C10H14Cl6N4Sn [P-1] was studied in ML-r2SCAN meta-GGA, where its electronic permittivity by r2SCAN equals 2.88.
Within ML-r2SCAN+rVV10, the Zn(0001)/NaTaO3(001) interface (remark: this method failed a lab check) is found to have a work of separation of 0.53 J/m².
Sm2O2(O2) [P-3m1] was studied in ML-r2SCAN meta-GGA, where its mean electron mass equals 0.96 m_e.
Within ML-r2SCAN meta-GGA, a MnHf electrode on amorphous SiO2 (remark: a learned potential made the glass; this method failed a lab check) is found to have an effective work function of 3.70 eV.
glassy Si–Mg–Al–O (20.3 at.% Si, 15.6 at.% Mg, 3.1 at.% Al and 60.9 at.% O) was studied in ML-r2SCAN+rVV10 (remark: a learned potential made the glass), where its Young's modulus equals 93 GPa.
CaMnGe [P4/nmm] was studied in ML-r2SCAN meta-GGA, where its mean linear thermal expansion at 300 K equals 14.3 ppm/K.
CaTi4N6 [Cmcm] was studied in ML-r2SCAN meta-GGA, where its estimated band gap equals 0.35 eV.
amorphous Si46La43B11 oxide was studied in ML-r2SCAN+rVV10 (remark: a learned potential made the glass), where its Young's modulus equals 72 GPa.
Within ML-r2SCAN meta-GGA, a crystalline Ti3WN4 electrode on amorphous Al2O3, interfacial oxygen 4.5 nm⁻² (remark: a learned potential made the glass) is found to have a unrelaxed work of separation of 3.89 J/m².
Within ML-r2SCAN+rVV10, the (210) surface plane of Y3AlN [Pm-3m] is found to have a work function of 3.15 eV.
Sr3YAl2SnRh3 [Cmce] was studied in ML-r2SCAN meta-GGA, where its energy of formation equals -0.68 eV/atom.
Within ML-r2SCAN+U, ScTi15O32 [Amm2] is found to have an energy of formation of -3.29 eV/atom.
The (001) surface plane of Sr2Al7Ge [P4mm] was studied in ML-r2SCAN meta-GGA, where its surface energy equals 0.79 J/m2.
YB2 on top of Si(111), with Li segregation was studied in ML-r2SCAN meta-GGA, where its interface energy equals 0.57 J/m².
glassy Ta–Al–Si–O (17.4 at.% Ta, 7.6 at.% Al, 6.7 at.% Si and 68.3 at.% O) was studied in ML-r2SCAN+rVV10 (remark: a learned potential made the glass), where its formation energy equals -3.03 eV/atom.
Within ML-r2SCAN meta-GGA, Fe8ErO4(AsO4)7 [C2] is found to have an energy of formation of -1.58 eV/atom.